Approximate values from a learned model for possibly hypothetical materials:

monoclinic MgAg₂SiSe₃S in Cm, Sn_Si center
functional: ML-r²SCAN with HSE06 band edges
remark: further charges may be stable
E(0/−1) - E_VBM: 1.75 eV

CuGaGeS4 in I-4, Ga on Ge's site
functional: ML-DD-RSH-CAM
remark: further charges may be stable
E(0/−1) - E_VBM: 1.10 eV

SrPbS2 in R-3m, Pb on S's site
functional: ML-DD-RSH-CAM
remark: further charges may be stable
E(0/−1) - E_VBM: 1.62 eV

trigonal ordered Cd₀.₅Zn₀.₅S in P3m1, N_Cd center
functional: ML-r²SCAN with HSE06 band edges
remark: further charges may be stable
E(0/−1) - E_VBM: 1.59 eV

tetragonal BiSF in P4/nmm, V_F center
functional: ML-DD-RSH-CAM
remark: further charges may be stable
E(0/−1) - E_VBM: 2.21 eV

orthorhombic yttrium fluoride (YF₃) in Pnma, Mg_Y center
functional: ML-HSE06
remark: further charges may be stable
E(0/−1) - E_VBM: 1.50 eV

orthorhombic ordered K₀.₅Li₀.₅C in Pmmn, B_C center
functional: ML-r²SCAN with HSE06 band edges
remark: further charges may be stable
E(0/−1) - E_VBM: 3.31 eV

rhombohedral zinc aluminum oxide (ZnAl₁₀O₁₆) in R3m, Li_Zn center
functional: ML-HSE06
remark: further charges may be stable
E(0/−1) - E_VBM: 0.67 eV

monoclinic NbSeCl₃ in P2/c, S_Cl center
functional: ML-r²SCAN+rVV10 with HSE06 band edges
remark: further charges may be stable
E(0/−1) - E_VBM: 0.90 eV

NbO(AsO4) in P4/n, Sn on As's site
functional: ML-r²SCAN with HSE06 band edges
remark: further charges may be stable
E(0/−1) - E_VBM: 1.31 eV

orthorhombic dysprosium silver selenide (DyAgSe₂) in P2₁2₁2₁, V_Dy center
functional: ML-HSE06
remark: further charges may be stable; 4f levels left out
E(0/−1) - E_VBM: 0.12 eV

monoclinic SrSb₂O₆ in P2₁/c, Li_Sr center
functional: ML-DD-RSH-CAM
remark: further charges may be stable
E(0/−1) - E_VBM: 2.45 eV

cubic indium phosphide (InP) in F-43m, C_P center
functional: ML-r2SCAN
remark: further charges may be stable
E(0/−1) - E_VBM: 0.04 eV

thoreaulite (Ta₂SnO₆), vanadium on the Ta site
functional: ML-DD-RSH-CAM
remark: further charges may be stable
E(0/−1) - E_VBM: 1.04 eV

LiCl·H2O in Cmcm, N on O's site
functional: ML-r²SCAN with HSE06 band edges
remark: further charges may be stable
E(0/−1) - E_VBM: 3.30 eV

monoclinic magnesium zinc sulfide (Mg₂ZnS₃) in Cc, Zn_S center
functional: ML-r²SCAN with HSE06 band edges
remark: further charges may be stable
E(0/−1) - E_VBM: 3.59 eV

monoclinic Cu₂Ga₂CdMn₃S₈ in P2, Zn_Ga center
functional: ML-DD-RSH-CAM
remark: further charges may be stable
E(0/−1) - E_VBM: 0.80 eV

monoclinic titanium sulfide (TiS₃) in P2₁/m, P_S center
functional: ML-DD-RSH-CAM
remark: further charges may be stable
E(0/−1) - E_VBM: 0.56 eV

Zn2WO4 in C2/c, W on Zn's site
functional: ML-HSE06
remark: further charges may be stable
E(0/−1) - E_VBM: 1.34 eV

tetragonal mercury carbide (HgC₂) in I4₁22, P_C center
functional: ML-r²SCAN+rVV10 with HSE06 band edges
remark: further charges may be stable
E(0/−1) - E_VBM: 1.81 eV

orthorhombic silver copper fluoride (AgCuF₄) in Fddd, Pt_Ag center
functional: ML-HSE06
remark: further charges may be stable
E(0/−1) - E_VBM: 2.14 eV

eulytine-type Bi₄Ge₃O₁₂, Pb_Bi center
functional: ML-HSE06
remark: further charges may be stable
E(0/−1) - E_VBM: 1.14 eV

monoclinic strontium zinc bismuth phosphide (Sr₂ZnBiP) in P2₁/m, Li_Zn center
functional: ML-HSE06
remark: further charges may be stable
E(0/−1) - E_VBM: 0.00 eV

rhombohedral Li₄AsNb₃O₁₂ in R3, V_As center
functional: ML-DD-RSH-CAM
remark: further charges may be stable
E(0/−1) - E_VBM: 2.83 eV